Estimated by a model fitted to DFT

1. CuPd(110)/germanium dioxide (0001) (quartz type): surrogate r2SCAN+rVV10 (remark: this method failed a lab check: a work of adhesion's change between two substrates) work of separation 0.56 J/m²
2. indium(101)/FeSi-type cobalt monosilicide (110): surrogate r2SCAN+rVV10 (remark: this method has passed no lab check, and failed one on pairs that react) work of separation 1.6 J/m²
3. HfW2(111)/BaPdS2(110) interface: surrogate r2SCAN+rVV10 (remark: this method failed a lab check: work of separation) work of separation 3.3 J/m²
4. titanium aluminide (101)/orthorhombic perovskite-type calcium stannate (001): surrogate r2SCAN+rVV10 (remark: this method failed a lab check: a work of adhesion's change between two substrates) work of separation 3.47 J/m²
5. ditantalum nitride (0001)/NbIr3(111) interface: surrogate r2SCAN+rVV10 work of separation 6.03 J/m²
6. monoclinic zirconia(111)/CaZnF4(112) interface: surrogate r2SCAN+rVV10 work of separation 1.26 J/m²
7. P63/mmc Cr2AlC(0001) on R-3m Sr3V2O8(0001): surrogate r2SCAN+rVV10 (remark: this method failed a lab check: work of separation) work of separation 0.57 J/m²
8. indium arsenide (110)/CaMg2Bi2(0001) interface: surrogate r2SCAN+rVV10 work of separation 0.74 J/m²
9. TaIr3(100)/magnesium telluride (11-20) interface: surrogate r2SCAN+rVV10 (remark: this method failed a lab check: work of separation) work of separation 2.43 J/m²
10. iridium trifluoride (10-14)/silica(100) (I-42d) interface: surrogate r2SCAN+rVV10 work of separation 3.41 J/m²
11. Pnma Co2Si(001) on Cmc21 Si2N2O(010): surrogate r2SCAN+rVV10 (remark: this method failed a lab check: work of separation) work of separation 2.08 J/m²
12. beryllium(0001)/zinc orthostannate (101) [spinel (111)] interface: surrogate r2SCAN+rVV10 (remark: this method failed a lab check: work of separation) work of separation 2.39 J/m²
13. Ti6Ge5(010)/thallium indium diselenide (110) interface: surrogate r2SCAN+rVV10 (remark: this method failed a lab check: work of separation) work of separation 1.56 J/m²
14. Cu3Au(111)/SrGeTeO6(11-20) interface: surrogate r2SCAN+rVV10 (remark: this method failed a lab check: work of separation) work of separation 1.74 J/m²
15. rhombohedral alumina(11-23)/RbAgO(110) interface: surrogate r2SCAN+rVV10 work of separation 1.04 J/m²
16. zinc antimonate (101)/titanium nickel tin (110) interface: surrogate r2SCAN+rVV10 work of separation 2.5 J/m²
17. iridium(111)/anti-anatase-type dimolybdenum nitride (101): surrogate r2SCAN+rVV10 (remark: this method has passed no lab check, and failed one on pairs that react) work of separation 4.09 J/m²
18. ruthenium dioxide (100)/praseodymium oxybromide (001) interface: surrogate r2SCAN+rVV10 (remark: this method failed a lab check: work of separation) work of separation 0.32 J/m²
19. TiNb3O6(10-11)/silver copper sulfide (010) interface: surrogate r2SCAN+rVV10 work of separation 0.64 J/m²
20. HfMo2(100)/bismuth dioxide (100) interface: surrogate r2SCAN+rVV10 (remark: this method failed a lab check: work of separation) work of separation 6.82 J/m²
21. aluminum(001)/TiAl-terminated antiperovskite-type Ti3AlN(001): surrogate r2SCAN+rVV10 (remark: this method has passed no lab check, and failed one on pairs that react) work of separation 2.46 J/m²
22. silver(110)/LiPd(10-10) interface: surrogate r2SCAN+rVV10 work of separation 2.91 J/m²
23. rubidium oxide (111)/CaO2H2(0001) interface: surrogate r2SCAN+rVV10 work of separation 0.3 J/m²
24. P63/mcm Hf5Si3(0001) on I4/mmm VNi3(101): surrogate r2SCAN+rVV10 work of separation 4.84 J/m²
25. Pnma ZrGe(010) on P4/nmm TaMoN(001): surrogate r2SCAN+rVV10 work of separation 1.73 J/m²
26. Nb4N5(100)/rhenium(10-10) interface: surrogate r2SCAN+rVV10 work of separation 3.28 J/m²
27. Mo5Ge3(110)/indium monotelluride (110) interface: surrogate r2SCAN+rVV10 work of separation 2.08 J/m²
28. I-43d Cu15Si4(110) on F-43m InSb(110): surrogate r2SCAN+rVV10 (remark: this method failed a lab check: work of separation) work of separation 1.6 J/m²
29. niobium disilicide (10-10)/tantalum(110) interface: surrogate r2SCAN+rVV10 work of separation 5.26 J/m²
30. silica(001) (P4_12_12)/AlGaN2(010) [wurtzite (10-10)] interface: surrogate r2SCAN+rVV10 work of separation 1.56 J/m²
31. Pnma IrGe(011) on Pm-3m HoMg(100): surrogate r2SCAN+rVV10 work of separation 3.58 J/m²
32. Fm-3m InTe(100) on Pm-3m NdHg(100): surrogate r2SCAN+rVV10 work of separation 2.04 J/m²